These calculated values have been blurred a little, so none is exact

Crystal  Symmetry  System  Method  Remark  Result
zinc-blende BAs  -  Ag on interstitial sites in the +1 charge state  approximate r2SCAN  -  kinetic barrier to long-range diffusion (in all three dimensions) 1.52 eV
monoclinic HfO2  -  Si_int carrying total charge +4  approximate r2SCAN  -  energy barrier for diffusion (excluding formation) (within the (1 0 0) plane) 2.2 eV
In2O3  Ia-3  Ta in interstitial configuration in charge state +5, bixbyite  approximate r2SCAN  In r2SCAN a form with the displaced host atom further from the guest, or the host further rearranged, lies up to 1.2 eV below the lowest compact form  migration barrier (in all three dimensions) 1.47 eV
ZnTe  -  Al on Zn moving with a neighbouring V_Zn in charge state -1, zinc-blende  approximate r2SCAN  -  long-range migration barrier (in all three dimensions) 1.4 eV
AlAs  -  Ta atom at an interstitial site carrying total charge 0, zinc-blende, unpaired electrons: 1  approximate r2SCAN  The search reached its limit of time before it had tried every likely hop, so a lower path is likelier than usual; If the spin changes on the way, to 3 unpaired electrons, the barrier in r2SCAN could be as low as 2.01 eV  hopping barrier for long-range diffusion (in all three dimensions) 2.36 eV
GaAs  -  Br interstitial carrying total charge -1, zinc-blende  approximate HSE06  -  rate-limiting migration barrier (in all three dimensions) 0.49 eV